trilithium antimonide (Fm-3m) was studied in ML-HSE, where its predicted electronic band gap equals 1.15 eV.
Within ML-r²SCAN, from the Fermi surface, Li2Dy3In2Ga9Rh (I-42m) is found to have a mean free-carrier plasma frequency ω_pl of 3.00 eV.
V(110) on top of Cu2ZnSnS4(100) was studied in ML-r²SCAN+rVV10 (remark: this method failed a lab check), where its W_sep equals 3.36 J/m².
Zn_Ga in Mg2GaPN4 (Pmn21) was studied in ML-HSE (remark: further charges may be stable), where its (0/−) level relative to the valence band maximum equals 0.54 eV.